Estimates, from a fitted model

Table. ML-estimated Poisson's ratio ν.
cubic Sm1.6Al0.4Zr2O7 (space group Fd-3m) 0.28
BaZnAuN 0.31
Rb3K3Ta2S8 0.30
Zr3Sn2 0.27
Sb0.72As0.08Co6.32W0.88 0.31
SiGeO3 0.19
F2 0.27
Fe2.99Rh0.01Si2 0.30
InLiTi5 0.27
Si2N2Pd 0.27
Br4ZrSr4N 0.27
CeCo4Si3Sb9 0.24